Predictions of a model fitted to DFT for materials that may not exist

compound & space group & method & static k value \\
\hline
triclinic C₁₂H₈CdN₈S₂ & P1̄, No. 2 & ML-r²SCAN & 4.6 \\